Estimated by a model fitted to DFT

Within ML-HSE06, Cu on Mo's site next to a vacancy of S in 2H-MoS2 (remark: shallow levels aren't counted) is found to have a -2/-3 level relative to the VBM of 1.35 eV.
Within ML-HSE06, a C_Hf substitution paired with an extra, interstitial H atom in o-HfO2 in Pca21 (remark: shallow levels aren't counted) is found to have a transition level above valence band (-3/-5) of 5.34 eV.